Machine-learning estimates for possibly hypothetical materials

[ML-r2SCAN] MgInGaO₄ (magnesium indium gallium oxide) (space group #63), neutral vacant magnesium site, in the magnesium-rich limit: energy of formation with atoms fixed at their unrelaxed positions = 9.9 eV
[ML-r2SCAN] In₇HfO₁₂ (indium hafnium oxide) (space group #148), neutral vacant oxygen site, in the oxygen-rich limit: energy of formation with atoms fixed at their unrelaxed positions = 4.50 eV
[ML-r2SCAN] KAlW₂O₈ (potassium aluminum tungsten oxide) (space group #162), neutral vacant potassium site, in the potassium-rich limit: energy of formation with atoms fixed at their unrelaxed positions = 6.6 eV
[ML-r2SCAN] Sc4FeAg2Al (space group R-3m), neutral Ag vacancy, Ag-rich: energy of formation with atoms fixed at their unrelaxed positions = 1.18 eV
[ML-r2SCAN] Ca2VTa4Si3 (space group P-4m2), neutral Ta vacancy, Ta-rich: energy of formation with atoms fixed at their unrelaxed positions = 3.00 eV
[ML-r2SCAN+rVV10] BaPS₃ (space group #14), neutral vacant barium site, in the barium-rich limit: energy of formation with atoms fixed at their unrelaxed positions = 8.6 eV
[ML-r2SCAN+rVV10] Sr2MgGaBi4 (space group I-4m2), neutral Sr vacancy, Sr-rich: energy of formation with atoms fixed at their unrelaxed positions = 3.52 eV
[ML-r2SCAN] WCoP (space group P-62m), neutral W vacancy, W-rich: energy of formation with atoms fixed at their unrelaxed positions = 0.89 eV
[ML-r2SCAN] V₅OC₄ (space group #71), neutral vacant oxygen site, in the oxygen-rich limit: energy of formation with atoms fixed at their unrelaxed positions = 3.74 eV
[ML-r2SCAN] Zn (space group #194), neutral zinc vacancy, in the zinc-rich limit: energy of formation with atoms fixed at their unrelaxed positions = 0.57 eV
[ML-r2SCAN] Al₂S₃ (aluminum sulfide) (space group #9), neutral vacant aluminum site, in the aluminum-rich limit: energy of formation with atoms fixed at their unrelaxed positions = 6.2 eV
[ML-r2SCAN] V₂CrNi₉S₁₈ (vanadium chromium nickel sulfide) (space group #182), neutral vacant sulfur site, in the sulfur-rich limit: energy of formation with atoms fixed at their unrelaxed positions = 2.20 eV
[ML-r2SCAN] CaLa₂CBi (space group #123), neutral vacant lanthanum site, in the lanthanum-rich limit: energy of formation with atoms fixed at their unrelaxed positions = 2.73 eV
[ML-r2SCAN] AlHf₃N₂ (aluminum hafnium nitride) (space group #194), neutral vacant aluminum site, in the aluminum-rich limit: energy of formation with atoms fixed at their unrelaxed positions = 3.53 eV
[ML-r2SCAN] Sr₃Ir intermetallic (space group #62), neutral vacant strontium site, in the strontium-rich limit: energy of formation with atoms fixed at their unrelaxed positions = 2.06 eV
[ML-r2SCAN] LaAgSi (lanthanum silver silicide) (space group #194), neutral vacant silicon site, in the silicon-rich limit: energy of formation with atoms fixed at their unrelaxed positions = 2.25 eV